Rough figures, taken from calculations and perturbed at random

1. monoclinic HfO2, nearest-neighbour configuration of the Ti_Hf substitutional defect and one Ca atom in place of a host Hf atom: approximate HSE06 binding energy (positive if they attract) (Ca_Hf(-2) + Ti_Hf(0) → Ca_Hf–Ti_Hf(-2)) 0.27 eV
2. α-Al2O3, Cu interstitial as a nearest neighbour of Ca at a site normally held by Al: approximate HSE06 energy released by the reaction Ca_Al(-1) + Cu_i(+1) → Ca_Al–Cu_i(0) 0.42 eV